An isolated Se solute atom in cubic Au [Pm$\bar{3}$n] was studied in ML-r2SCAN, where its heat of solution from its element equals 0.8 eV.
Within ML-r2SCAN, an isolated Si solute atom in cubic Mg [Im$\bar{3}$m] is found to have a heat of solution from its element of 0.1 eV.
An isolated Zn solute atom in body-centered cubic Mo was studied in ML-r2SCAN, where its heat of solution from its element equals 0.5 eV.
Within ML-r2SCAN, an isolated Ru solute atom in cubic Mn [I$\bar{4}$3m] is found to have a heat of solution from its element of -0.7 eV.
An isolated Nb solute atom in omega-Ti was studied in ML-r2SCAN, where its heat of solution from its element equals 0.4 eV.
Within ML-r2SCAN, an isolated Ga solute atom in hexagonal Ru [P6$_3$/mmc] is found to have a heat of solution from its element of -0.1 eV.
Within ML-r2SCAN, an isolated Y solute atom in β-W is found to have a heat of solution from its element of 2.9 eV.
Within ML-r2SCAN, an isolated Zn solute atom in hexagonal Fr [P6$_3$/mmc] is found to have a heat of solution from its element of 0.6 eV.
Within ML-r2SCAN, an isolated Al solute atom in hexagonal Hf [P6$_3$/mmc] is found to have a heat of solution from its element of -0.6 eV.
An isolated Pd solute atom in cubic Ir [Fm$\bar{3}$m] was studied in ML-r2SCAN, where its heat of solution from its element equals 0.6 eV.
An isolated Ga solute atom in hexagonal Nb [P6$_3$/mmc] was studied in ML-r2SCAN, where its heat of solution from its element equals -0.9 eV.
Within ML-r2SCAN, an isolated Sn solute atom in cubic Ni [Im$\bar{3}$m] is found to have a heat of solution from its element of 0.1 eV.